# Properties predicted by machine learning (not first-principles results)

formula; space group; system; theory; remark; result
interface between AgZn and GaN (10-10); -; -; ML-DFT (r2SCAN); -; interface energy 1.4 J/m²
Au9Si2O8(NO3); P1; -; ML-DFT (r2SCAN); -; formation energy -0.7 eV/atom
Mo3NbC3; Pm-3m; (310) surface plane; ML-DFT (r2SCAN); -; surface energy 2.2 J/m2
Ba (110) deposited on CaCO3 (10−14) (calcite structure); -; -; ML-r²SCAN+rVV10 with HSE06 band edges; -; electron barrier 1.5 eV
β-Al1.25In0.5Ga0.25O3/β-Ga2O3 heterostructure, strained to β-Al0.5Ga1.5O3 (−201); -; -; an ML model of a dielectric-dependent hybrid+SOC; this method failed a lab check; electron barrier from the first layer into the second -0.6 eV
TaTiSrKO6; C2; -; ML-r²SCAN+rVV10; -; mean electron effective mass 0.6 m_e
amorphous Hf39Zr33Si28 oxide; -; -; ML-r²SCAN+rVV10; a learned potential made the glass; formation energy -3.5 eV/atom
SnHfC4O10; C2/m; chlorine dopant on an oxygen site, optimal growth conditions for forming the defect; ML-r²SCAN with HSE06 band edges; further charges may be stable; formation energy with Fermi level in mid gap 2.0 eV